The numbers that follow are not calculations or measurements: all are machine-learned estimates of what the specified method would give. Some random noise has been added.

With ML-predicted HSE06, the defect-pair binding energy (all species neutral, positive for attraction) for Co at an interstitial site paired with one Mn atom in an interstitial position at nearest-neighbour distance in GaP is 1.4 eV.
Based on ML-predicted HSE06, the interstitial binding energy (relative to the existing neutral cluster and a distant neutral interstitial, positive if bound) for one Ti atom in an interstitial position trapped by a single Al2V defect in germanium is estimated at 2.5 eV.
According to ML-predicted HSE06, the binding energy (neutral pair relative to its separate neutral parts, positive if bound) for an extra Li atom between lattice sites in the first coordination shell of substitutional Hf on the Ge site in germanium equals 1.0 eV.
[ML-predicted HSE06] The defect-pair binding energy (all species neutral, positive for attraction) for interstitial Co directly beside the Si-on-Zr substitution in Hf0.5Zr0.5O2 in hafnia's polar orthorhombic form, with Hf and Zr in alternate (001) planes is 2.7 eV.
With exchange and correlation described by ML-predicted HSE06, the defect binding energy (pair and separate parts all uncharged, positive means bound) for Na at a site normally held by In as a nearest neighbour of a vacancy left by a missing In atom in In2O3 is 0.2 eV.
System: Ru at a site normally held by Ga and substitutional B on the Ga site on neighbouring sites in wurtzite GaN; functional: ML-predicted HSE06; complex binding energy (sum of the two neutral formation energies minus that of the neutral pair): about 0.69 eV.
The ML-predicted HSE06 value of the binding energy (drop in energy from two distant neutral defects to one neutral pair) for Pt on the Si sublattice as a nearest neighbour of the Cu_i defect in SiGe is 2.13 eV.
As for a film of Ir(111) on Al-ended Ti3AlC2(0001) (312 MAX structure) with B at an areal density of 7.0 nm^-2 at the interface (remark: this method has passed no lab check, and failed one on pairs that react), the interfacial work of separation (both surfaces relaxed, impurity retained by the one that binds it more strongly) with ML-predicted r2SCAN+rVV10 comes out at 4.3 J/m2.
The ML-predicted HSE06 value of the neutral-pair binding energy for a single Ca atom replacing Si directly beside Be substituting for Si in SiGe (F-43m) is about 1.2 eV.
For an interstitial Mn atom at the junction of Er5Si3 (Mn5Si3 type) and Si(001) (remark: an idealized interface), the ML-predicted r2SCAN interfacial segregation energy is -1.8 eV.
Estimated pairwise binding energy for a defect pair in SiGe, ordered as zinc blende (the real alloy is random) with interstitial Hf next to an extra N atom between lattice sites (remark: all defects neutral) (ML-predicted HSE06): 2.3 eV.
Within ML-predicted HSE06, the binding energy (neutral pair relative to its separate neutral parts, positive if bound) for an interstitial O atom and the Hf_Ge substitutional defect on neighbouring sites in germanium comes to about 2.2 eV.
Applied to Mo on the Ti sublattice paired with the Ti vacancy at nearest-neighbour distance in rutile TiO2 (remark: all defects neutral), ML-predicted HSE06 gives the defect-pair binding energy as 2.85 eV.
For Au(111) on A-type sesquioxide-type La2O3(0001) with 9.6e14 H atoms per square centimetre trapped beneath the film (remark: this method failed a lab check: a work of adhesion's change between two substrates), we find the ML-predicted r2SCAN+rVV10 relaxed work of adhesion to be 0.6 J/m2.
